Estimates, from a fitted model

For each compound: ML-estimated direct bandgap [eV]; ML-estimated band-gap energy [eV]; ML-estimated shear modulus [gigapascals]; ML-estimated elastic modulus [gigapascals]
Sr6Nb3SiBi3O20 | 3.48 3.1 46 123
Sn0.98In0.02S | 1.28 1.1 21 48.3
YbFe2S4 | 0.84 0.56 25 67
C2/c RuO4 | 3.28 3.1 8 20.5
Cu2Dy2KO14V4 | 2.24 1.7 36 95
Sc1.8Fe0.2O3 | 3.66 3.6 80 213
BaBiO2 | 2.09 1.5 29 76
LaCrCuTe3 | 0.54 0.35 27 68